Values estimated by a neural network.

Calculations on TaCsO3N (Pnma) with ML-r2SCAN yield a r2SCAN gap without the coupling of 2.77 eV.
Calculations on TeCl3 (C2/m) with ML-r2SCAN yield a r2SCAN gap without the coupling of 1.47 eV.
With ML-r2SCAN, we obtain for Ba2HfSnN4 (P-1) a r2SCAN gap without the coupling of 2.29 eV.
With ML-r2SCAN, we obtain for AuMnS (Pca21) a r2SCAN gap without the coupling of 0.60 eV.
Calculations on Ga2SiO5 (C2/c) with ML-r2SCAN yield a r2SCAN gap without the coupling of 4.26 eV.
With ML-r2SCAN, we obtain for C12H8CoN8 (P-1) a r2SCAN gap without the coupling of 1.39 eV.
Calculations on BeLaCsSe3 (Cmcm) with ML-r2SCAN yield a r2SCAN gap without the coupling of 2.63 eV.
With ML-r2SCAN, we obtain for RaCa2(PO4)2 (Amm2) a r2SCAN gap without the coupling of 5.58 eV.